Surrogate-model predictions

Compound & Functional & Remark & Result \\
\hline
Hf(10-11) [P63/mmc] on SrS(100) [Fm-3m] & ML-estimated r2SCAN+rVV10 & this method failed a lab check: work of separation & separation work 1.12 J/m² \\
ZnTe(111)B [F-43m] on SrCl2(111) [Fm-3m] & ML-estimated r2SCAN+rVV10 & - & separation work 0.2 J/m² \\
SrBiO3(10-1) [P21/c] on RbDyO2(0001) [R-3m] & ML-estimated r2SCAN+rVV10 & - & separation work 0.51 J/m² \\
Li(110) on a baddeleyite-structured HfO2(001) substrate & ML-estimated r2SCAN+rVV10 & this method failed a lab check: a work of adhesion's change between two substrates & ideal work of separation (W_sep) 1.51 J/m² \\
Re(10-11) [P63/mmc] on HfB2(0001) [P6/mmm] & ML-estimated r2SCAN+rVV10 & - & separation work 6.08 J/m² \\
Pnma Pt3Ge2(001) on R-3m SrSn2As2(0001) & ML-estimated r2SCAN+rVV10 & - & separation work 0.8 J/m² \\
ZrO2(110) [Fm-3m] on ScPtSb(110) [F-43m] & ML-estimated r2SCAN+rVV10 & - & separation work 1.66 J/m² \\
V3B2(100) [P4/mbm] on CsPbBr3(010) [Pnma] & ML-estimated r2SCAN+rVV10 & this method failed a lab check: work of separation & separation work 1.86 J/m² \\
Ta2C(0001) [P-3m1] on Er(0001) [P63/mmc] & ML-estimated r2SCAN+rVV10 & - & separation work 3.62 J/m² \\
VB2(10-11) [P6/mmm] on WS2(0001) [P63/mmc] & ML-estimated r2SCAN+rVV10 & this method failed a lab check: work of separation & separation work 0.42 J/m² \\
I4/mmm Bi2O2Se(103) on Pnma LaScO3(001) & ML-estimated r2SCAN+rVV10 & - & separation work 1.15 J/m² \\
SiSe2(010) [Ibam] on GeO2(110) [P42/mnm] & ML-estimated r2SCAN+rVV10 & - & separation work 0.27 J/m² \\
LaCuO3(01-12) [R-3c] on La2Sn2O7(100) [Fd-3m] & ML-estimated r2SCAN+rVV10 & this method failed a lab check: work of separation & separation work 1.52 J/m² \\
CuAu(101) [P4/mmm] on Zr5Te4(110) [I4/m] & ML-estimated r2SCAN+rVV10 & - & separation work 1.49 J/m² \\
Zr3O(11-23) [R-3c] on TaMoN(001) [P4/nmm] & ML-estimated r2SCAN+rVV10 & - & separation work 3.17 J/m² \\
LaZn5(10-10) [P6/mmm] on NbIr(100) [P4/mmm] & ML-estimated r2SCAN+rVV10 & - & separation work 3.71 J/m² \\
P-62m Pt2Ge(11-21) on Pm-3m ScPt3(111) & ML-estimated r2SCAN+rVV10 & - & separation work 3.28 J/m² \\
Cmcm NiB(111) on F-43m LiZnP(110) & ML-estimated r2SCAN+rVV10 & this method failed a lab check: work of separation & separation work 1.29 J/m² \\
TaN(10-10) [P-62m] on NbN(10-10) [P-6m2] & ML-estimated r2SCAN+rVV10 & - & separation work 3.68 J/m² \\
Fm-3m Ir(100) on I4/mcm Ir3Si(110) & ML-estimated r2SCAN+rVV10 & - & separation work 6.53 J/m² \\
P63/mmc Zr3Al3C5(0001) on P63/mmc K3P(10-10) & ML-estimated r2SCAN+rVV10 & this method failed a lab check: work of separation & separation work 0.53 J/m² \\
AuSn(0001) [P63/mmc] on CuAu3(111) [Pm-3m] & ML-estimated r2SCAN+rVV10 & - & separation work 1.98 J/m² \\
Fm-3m TbTe(100) on Pm-3m NbO(100) & ML-estimated r2SCAN+rVV10 & - & separation work 2.19 J/m² \\
TiN(100) [Fm-3m] on NaMgAs(101) [P4/nmm] & ML-estimated r2SCAN+rVV10 & this method failed a lab check: work of separation & separation work 0.85 J/m² \\
Fd-3m ScNi2(100) on F-43m Li2AgSb(100) & ML-estimated r2SCAN+rVV10 & this method failed a lab check: work of separation & separation work 2.02 J/m² \\
Pd(100) [Fm-3m] on ZrW2(110) [Fd-3m] & ML-estimated r2SCAN+rVV10 & - & separation work 5.46 J/m² \\
Rh2P(111) [Fm-3m] on Na3As(0001) [P63/mmc] & ML-estimated r2SCAN+rVV10 & this method failed a lab check: work of separation & separation work 1.09 J/m² \\
ScNi2(100) [Fd-3m] on Sc5Ge3(10-10) [P63/mcm] & ML-estimated r2SCAN+rVV10 & - & separation work 3.23 J/m² \\
La(111) on an OsB2(210) substrate & ML-estimated r2SCAN+rVV10 & this method has passed no lab check, and failed one on pairs that react & ideal work of separation (W_sep) 3.2 J/m² \\
YSi2(10-10) [P6/mmm] on RbNdS2(10-11) [R-3m] & ML-estimated r2SCAN+rVV10 & this method failed a lab check: work of separation & separation work 0.42 J/m² \\
MnIr(112) [P4/mmm] on Ca2Nb2O7(110) [Fd-3m] & ML-estimated r2SCAN+rVV10 & this method failed a lab check: work of separation & separation work 1.37 J/m² \\
HoTl(111) [Pm-3m] on HfS2(0001) [P-3m1] & ML-estimated r2SCAN+rVV10 & this method failed a lab check: work of separation & separation work 1.44 J/m² \\